IrMnSrSb2 (#127) | ML-r²SCAN | imaginary part of the dielectric constant due to interband transitions at 0.75 eV 20.4
Zr2CuSi (P42/nmc) | ML-r²SCAN | imaginary part of the dielectric constant due to interband transitions at 0.75 eV 46.7
WVAs4 (#35) | ML-r²SCAN+rVV10 | imaginary part of the dielectric constant due to interband transitions at 0.75 eV 16.3
ZrMoC2 (R-3m) | ML-r²SCAN | imaginary part of the dielectric constant due to interband transitions at 0.75 eV 44.4
SbMo4S8 (#216) | ML-r²SCAN | imaginary part of the dielectric constant due to interband transitions at 0.75 eV 3.69
Zr2BaAg (P4/mmm) | ML-r²SCAN | imaginary part of the dielectric constant due to interband transitions at 0.75 eV 38.8
ZnAg (#63) | ML-r²SCAN | imaginary part of the dielectric constant due to interband transitions at 0.75 eV 23.5
Ta2B20Mo3Pt9Rh6 (#160) | ML-r²SCAN | imaginary part of the dielectric constant due to interband transitions at 0.75 eV 35.7